Surrogate-model predictions

Compound; Theory; Remark; Ideal work of separation [J m⁻²]
Fm-3m Cs2TeCl6(110) on R3m Sb2TeSe2(0001); ML-estimated r²SCAN+rVV10; -; 0.2
Fm-3m Al(100) on P4/mmm CoPt(001); ML-estimated r²SCAN+rVV10; -; 5
Pm-3m Cu3Au(100) on Pm-3m Ba3SnO(110); ML-estimated r²SCAN+rVV10; -; 1.3
Fm-3m Au(100) on Pa-3 RuSe2(100); ML-estimated r²SCAN+rVV10; this method failed a lab check: work of separation; 1.5
Al(111) bonded to HfO2(100) (polar orthorhombic hafnia structure); ML-estimated r²SCAN+rVV10; this method failed a lab check: a work of adhesion's change between two substrates; 1.2
tetragonal CoPt(001)/hexagonal ZrB2(10-11) interface; ML-estimated r²SCAN+rVV10; -; 4.2
I4/mmm MoSi2(001) on Fm-3m SnF3(100); ML-estimated r²SCAN+rVV10; this method failed a lab check: work of separation; 1
B2 NdZn(110)/tetragonal Mo3B2(201) interface; ML-estimated r²SCAN+rVV10; -; 3.4
monoclinic CuAl(001)/cubic RuAl(100) interface; ML-estimated r²SCAN+rVV10; -; 5.1
body-centered cubic Li(110)/cubic Yb(111) interface; ML-estimated r²SCAN+rVV10; -; 1.3
Zr(0001) bonded to MgB2(10−11) (aluminium diboride structure); ML-estimated r²SCAN+rVV10; this method has passed no lab check, and failed one on pairs that react; 3.9
trirutile MgSb2O6(101)/monoclinic ScNbO4(010) interface; ML-estimated r²SCAN+rVV10; -; 1.1
P2/c ScNbO4(010) on Pm-3m Ca3SnO(110); ML-estimated r²SCAN+rVV10; -; 1
hexagonal Cd(0001)/4H SiC(0001)B interface; ML-estimated r²SCAN+rVV10; this method failed a lab check: work of separation; 2.1
hexagonal ZrB2(10-11)/cubic LaRh2(110) interface; ML-estimated r²SCAN+rVV10; -; 3.7
Pm-3m ZrRu(111) on Pnma Sr2Si(100); ML-estimated r²SCAN+rVV10; this method failed a lab check: work of separation; 2.4